Machine-learning estimates, not calculations

3C-SiC in F-43m, S at a site normally held by C in the first coordination shell of a single B atom replacing C; estimated HSE06; charge-neutral pair binding energy: 2.51 eV
bulk 2H-MoS2, substitutional potassium on the molybdenum sublattice paired with a Zr_Mo substitution; estimated HSE06 (remark: shallow levels aren't counted); thermodynamic charge transition level (0/-1) from the valence band: 0.3 eV